CaGdGaCuSe2S2 [P-1] by ML-DFT-r2SCAN -> electronic dielectric constant 7.30
CsBa2La2Ag2H5S4 [I4/mmm] by ML-DFT-r2SCAN -> electronic contribution to the dielectric constant from r2SCAN 5.38
YSnNbO6 [P3] by ML-HSE06, on the structure from r²SCANh -> ε$_{∞}$ (HSE06) 4.14
MnRa$_{2}$BaH$_{13}$ [Fdd2] by ML-DFT-HSE06 -> electronic dielectric constant 3.74
Zn$_{2}$Mg$_{2}$PSeSF [Pc] by ML-DFT-r2SCAN -> electronic contribution to the dielectric constant from r2SCAN 4.89
Ga$_{3}$Sc$_{2}$Nd$_{3}$O$_{12}$ garnet by ML-DFT-HSE06 -> electronic dielectric constant 3.78
cubic strontium magnesium tungstate by ML-DFT-HSE06 -> electronic dielectric constant 3.87
Li2BaPbV2O8 [P21] by ML-DFT-r2SCAN -> electronic contribution to the dielectric constant from r2SCAN 3.71
HfPbRb$_{2}$S$_{4}$ [P2$_{1}$/c] by ML-DFT-HSE06 -> electronic dielectric constant 4.89
Ca2FeO3I [P4/nmm] by ML-HSE06, on the structure from r²SCAN -> electronic dielectric constant 4.27
NaTiO$_{5}$As [P2$_{1}$/c] by ML-DFT-HSE06 -> electronic dielectric constant 3.53
MoCoFeF$_{11}$ [C2] by ML-PBEsol+U -> electronic dielectric constant 2.78
CuScO$_{2}$ (copper scandium oxide) [P6$_{3}$/mmc] by ML-DFT-r2SCAN -> electronic contribution to the dielectric constant from r2SCAN 5.43
AlMg$_{2}$N$_{2}$Br [C2/c] by ML-DFT-r2SCAN -> electronic dielectric constant 4.27
Na6Sr9ZnP14 [P1] by ML-DFT-r2SCAN -> electronic contribution to the dielectric constant from r2SCAN 7.06
La2MgPdO6 [P21/c] by ML-r²SCAN+rVV10 and PBEsol+U -> electronic dielectric constant 6.32
Rb$_{2}$Ti$_{4}$O$_{9}$ (rubidium tetratitanate) [C2/m] by ML-DFT-HSE06 -> electronic dielectric constant 3.74
ReSr$_{2}$NaO$_{6}$ [I4/m] by ML-DFT-HSE06 -> electronic dielectric constant 3.83
Er$_{3}$SmS$_{6}$ [P2$_{1}$/m] by ML-DFT-r2SCAN -> electronic dielectric constant 6.35
Ag$_{2}$S$_{2}$O$_{7}$ (silver pyrosulfate) [P-1] by ML-DFT-HSE06 -> electronic dielectric constant 2.84
H4Ru3Cl3O2F18 [P-1] by ML-DFT-HSE06 -> electronic dielectric constant 2.88
ordered Mg$_{0.25}$Cd$_{0.75}$Se [I-42m] by ML-DFT-r2SCAN -> electronic contribution to the dielectric constant from r2SCAN 5.72
Ca$_{2}$SiS$_{4}$ (calcium thiosilicate) [Fddd] by ML-DFT-HSE06 -> electronic dielectric constant 4.31
CoZrF$_{6}$ (cobalt hexafluorozirconate) [R-3] by ML-r²SCAN+U and HSE06 -> electronic dielectric constant 2.16
InNaTe$_{2}$ [Pmc2$_{1}$] by ML-DFT-r2SCAN -> electronic dielectric constant 6.18
ScMnTe2O7 [R-3, rhombohedral] by ML-DFT-r2SCAN -> electronic dielectric constant 4.45
TeV$_{2}$O$_{6}$ [C2] by ML-DFT-HSE06 -> electronic dielectric constant 4.90
CuBaTeO$_{6}$ [P312] by ML-HSE06, on the structure from r²SCAN -> ε$_{∞}$ (HSE06) 4.37
CsK2AuO2 [Pnma] by ML-DFT-r2SCAN -> electronic dielectric constant 3.39
MoYN$_{3}$ [Ama2] by ML-DFT-HSE06 -> electronic dielectric constant 6.86
SrAl$_{2}$O$_{4}$ (strontium aluminate) [P2$_{1}$/c] by ML-DFT-HSE06 -> electronic dielectric constant 2.72
Ba2Zn2Sb2Se [P63/mmc] by ML-DFT-r2SCAN -> electronic dielectric constant 10.6